Estimates from a network trained on simulations for known or invented materials (not calculations)

AuNbBiS4 [Pm]
functional: ML-r2SCAN+rVV10
predicted band gap: 0.0 eV

ZnZr$_5$Ge$_3$ [#193]
functional: ML-r²SCAN
rigidity modulus: 81 GPa

Ba2Ag5In4 [Fmmm], In migration by the interstitial mechanism, path: the easiest
functional: ML-r2SCAN on a learned potential's paths
migration barrier: 0.3 eV

KBi2Se2S2 [P4212]
functional: ML-vdW-DF-cx
formation energy from the elements: -0.5 eV/atom

HgCo$_2$O$_4$ [#88]
functional: ML-r²SCAN
average linear thermal expansivity at T = 300 K: 7 10⁻⁶/K

bilayer Sc$_2$SnI$_2$ (space group 166)
functional: ML-r2SCAN+rVV10
remark: this method failed a lab check
interlayer separation energy: 0.25 J m⁻²

PtAl$_2$/Ga$_2$AsSb(001) interface
functional: ML-r2SCAN with HSE06 band edges
remark: this method failed a lab check
E$_c$ − E$_F$ at the interface: 0.2 eV

Zr$_4$Sc$_8$As$_4$Ir$_3$C$_2$ [#82], (101) slab
functional: ML-PBEsol
surface energy per unit area: 1.6 J m⁻²